Formula	Space group	Functional	Surface energy [J/m2]
(10-10) YSc6Mg surface	P-6m2	ML-r2SCAN	1.17